trigonal Ca3Fe3TaSi2O14 in P321 | ML-r2SCAN+U and HSE06 | ε(0) 24.6
monoclinic SrAlB2Ir2Pd4 in P21/m | ML-r²SCAN | estimated band gap 0.00 eV
monoclinic Na2Ag3Rh5S10O40 in C2/c, (110) facet, from the bulk band edges | ML-r²SCAN | valence band maximum below the vacuum level 6.60 eV
rhombohedral praseodymium rhodium sulfide (PrRhS3) in R-3, In substituting for Rh (InRh) | ML-HSE (remark: further charges may be stable; 4f levels left out) | donor level (0/+1) above E_v 0.07 eV